Task: estimate the ML-r2SCAN result for a neutral Au vacancy in Hf3Ti4Ru2Au (Fm-3m) (Au-rich).
Answer: formation energy E_f 3.08 eV